Machine-learning estimates, not calculations

alpha-quartz GeO2 (P3121), Mg on Ge's site next to interstitial Li
functional: surrogate HSE
binding energy for Mg_{Ge}⁰ + Liᵢ⁺ ⇌ (Mg_{Ge}-Liᵢ)⁺ (positive means attraction): 0.77 eV